# Learned estimates of DFT results for known or invented materials (not simulated directly)

ML-HSE06 hybrid DFT run on EuIBr2 (Cm) finished: predicted band gap = 0.58 eV
ML-r²SCAN with hybrid band edges run on amorphous Si2Ta2O9 on InGaAs2 (remark: a learned potential made the glass; this method failed a lab check) finished: conduction band offset (Si2Ta2O9 relative to InGaAs2) = 2.51 eV
ML-r²SCAN+rVV10 run on NbCd2Cs3S6 (P-1) finished: rigidity modulus = 7.4 GPa
ML-r²SCAN+rVV10 run on orthorhombic Sc2Se3(001) grown on tetragonal Pb2ZrTiO6(100) [perovskite (110)] (remark: this method failed a lab check) finished: work per unit area to separate the interface into two free surfaces = 1.53 J/m²
ML-HSE06 hybrid DFT run on CdS (F-43m), substitutional F impurity at the S site (F_S) (remark: further charges may be stable) finished: (1+/0) charge transition level above the VBM = 2.08 eV
ML-HSE06 hybrid DFT run on SnTlKSe5 (P21/c) finished: predicted band gap = 1.77 eV
ML-r2SCAN meta-GGA run on BaGa3Al2 (Pnma), neutral Ga vacancy, Ga-rich finished: energy of formation = 0.82 eV
ML-r2SCAN meta-GGA run on (100) HgMg2SSe2 surface (Cmc21) finished: H2O adsorption energy (r2SCAN) = -0.90 eV
an ML model of the study of a defect (r²SCAN, against HSE06's band edges) run on MgB7 (Imma), substitutional Hg impurity at the B site (Hg_B) (remark: further charges may be stable) finished: E_form (mid-gap Fermi level, growth conditions favoring the defect) = 5.82 eV
ML-r²SCAN+rVV10 run on K12LaU4Sn7Te24 (Pm) finished: rigidity modulus = 13.2 GPa
an ML model of a dielectric-dependent hybrid with spin–orbit coupling run on KNb0.75Sb0.25O3/SrZrO3 heterojunction on PbSn0.5Ti0.5O3(001) (remark: this method failed a lab check) finished: CBM of SrZrO3 relative to KNb0.75Sb0.25O3 = 2.52 eV
ML-r2SCAN meta-GGA run on Ti5Pd2RuRh2 (P212121) finished: plasma frequency = 2.63 eV
ML-r²SCAN+rVV10 run on monolayer MoSi2N4 on TaC(100) finished: ideal work of separation (unrelaxed) = 0.48 J/m²
ML-r²SCAN+rVV10 run on bilayer Ni2AsSe2 (remark: this method failed a lab check) finished: energy per unit area required to separate the layers = 0.415 J/m²
ML-r2SCAN meta-GGA run on CuAgGa2 (Fm-3m) finished: predicted band gap = 0.00 eV
ML-r²SCAN+rVV10 run on Ir(111)/orthorhombic perovskite-type SrHfO3(001) (remark: this method failed a lab check) finished: reversible work per unit area to separate the interface into two free surfaces = 1.53 J/m²
ML-r²SCAN+rVV10 run on YAgCsBr5 (C2/c) finished: effective mass of electrons = 0.73 m_0
ML-r²SCAN with HSE06 band edges run on Nb3Pt contact on AlN(0001) (remark: this method failed a lab check) finished: φ_Bn = 2.67 eV
ML-r²SCAN+rVV10 run on In(101)/1L GeS finished: ideal work of separation (unrelaxed) = 0.49 J/m²
ML-r2SCAN meta-GGA run on (10-11) Bi2Au6Ca surface (P3m1) finished: CH3 adsorption energy (r2SCAN) = 0.61 eV
ML-r²SCAN and r²SCAN+rVV10 run on SnInAuSe3 (Cmcm) finished: ε(0) = 47.8
ML-r2SCAN meta-GGA run on Al3Co3Pd (I4/mcm) finished: formation energy from the elements = -0.44 eV per atom
ML-r2SCAN meta-GGA run on (111) Al31InN32 surface (P-43m) finished: surface energy γ = 3.02 J/m²
ML-GW (G₀W₀@r²SCAN) run on LuSbPb4O7 (Iba2) finished: predicted band gap = 3.31 eV